Ni-Pt-Sn compound Ni5Pt6Sn [Immm], (112) surface plane by ML-r2SCAN → work function φ 4.90 eV
AgLaZrO4 [P212121], temperature: 300 by ML-r2SCAN → lattice contribution to the thermal conductivity at 300 K (directional average, single isotope per element, r2SCAN + BTE) 1.59 W/(m·K)